Estimated by a model fitted to DFT

With ML-estimated HSE06, we obtain for a Mn atom at an interstitial site beside substitutional W on the Hf sublattice in monoclinic HfO2 a pair binding energy (W_Hf(-1) + Mn_i(-2) → W_Hf–Mn_i(-3)) of 0.9 eV.
Calculations on a vacancy of N next to interstitial Ni in wurtzite AlN with estimated HSE06 (remark: shallow levels aren't counted) yield a transition level above valence band (+2/+1) of 1.84 eV.
With ML-predicted HSE06, we obtain for one Ni atom in an interstitial position directly beside S on the O sublattice in β-Ga2O3 a fixed-charge binding energy (q = 0) of 0.22 eV.
Calculations on Hf migration by the interstitial mechanism in LiTaO3 (R3c) (rhombohedral, charge +4) with surrogate r2SCAN yield a kinetic barrier to long-range diffusion of 3.33 eV.
With estimated HSE, we obtain for a substitutional S atom complexed with a vanadium interstitial in c-Si a binding energy E$_b$ for S$_{Si}^{0}$ + vanadium$_{i}^{+1}$ → (S$_{Si}$–vanadium$_{i}$)$^{+1}$ (positive = bound) of 1.6 eV.
Calculations on C substituting for O paired with a S atom occupying an O site in rutile SnO2 with surrogate HSE06 yield a binding energy of the pair in charge state 0 of 1.26 eV.
With ML-HSE06, we obtain for Sr on Hf's site next to interstitial Na in HfZrO4 (Pc) (an ordered alloy) (remark: shallow levels aren't counted) a transition level above valence band (+1/-1) of 1.09 eV.
Calculations on the 1NN complex of the B_Si substitutional defect with the F-on-C substitution in 3C-SiC with ML-predicted HSE06 yield a binding energy (positive if they attract) (between neutral defects) of 3.57 eV.